Task: estimate the ML-DFT-r2SCAN result for Pr4Sb15P5 (P42/ncm).
Answer: formation enthalpy -0.5 eV/atom

Task: estimate the ML-DFT-r2SCAN result for tetragonal ordered CoGa0.75Al0.25 (I4/mmm).
Answer: formation enthalpy -0.3 eV/atom

Task: estimate the ML-r2SCAN+U result for Cu2VO3 (P4/mmm).
Answer: formation enthalpy -1.4 eV/atom

Task: estimate the ML-revTPSS result for orthorhombic BaNiPb2 (Cmcm).
Answer: formation enthalpy -0.3 eV/atom